ML-r2SCAN+rVV10 predicts that CsNa2Ca2Cl7 in R3m, No. 160 has an electron band mass of 0.51 m₀. ML-r²SCAN predicts that MgSc4Ti4Cu2Pd in P4/mmm, No. 123 has a B_0 of 88 GPa. ML-r2SCAN+rVV10 predicts that Er(0001) on BiO2(100) (remark: this method failed a lab check) has a work of separation per unit area of 6.02 J m⁻². ML-r²SCAN predicts that Re3Os13 in Amm2 has a formation enthalpy of -0.01 eV per atom. ML-r²SCAN gives non-crystalline B11.9Y10.8Ti9.3Si5.2O62.9 (remark: a learned potential made the glass) a total dielectric constant (electronic + ionic) of 12.5. ML-r²SCAN gives Ca7NbSi2N9 in P2_1/m, No. 11 an effective mass of a hole (m*_h) of 1.82 m₀. ML-r²SCAN predicts that amorphous SiO2/HfO2 with an oxide layer of 75% Lu and 25% Rb (remark: a learned potential made the glass; this method failed a lab check; the HfO2 is largely crystalline) has a ΔVt of -0.685 V. an ML model of a dielectric-dependent hybrid + spin-orbit coupling predicts that SrZr0.5Ti0.5O3/PbSnO3 on BiAl0.75Lu0.25O3(001) (remark: this method failed a lab check) has a valence band offset E_v(SrZr0.5Ti0.5O3) − E_v(PbSnO3) of -0.81 eV. ML-HSE06 predicts that the (111) surface of Sr2ZrO4 in Pbam (from the bulk band edges) has an ionization potential (IP) of 5.21 eV. ML-r2SCAN+rVV10 with HSE06 band edges gives CaF2(110) on a Ba4As2O(001) substrate a valence band offset E_v(CaF2) − E_v(Ba4As2O) of -6.26 eV. ML-r2SCAN with HSE06 band edges predicts that P on N's site in GaAl2N3 in Cm (remark: further charges may be stable) has a (0/-1) acceptor level above the valence band of 4.80 eV. ML-r2SCAN with HSE06 band edges gives c-BN(001) contacted by TiNi (remark: this method failed a lab check) an n-type SBH of 3.32 eV.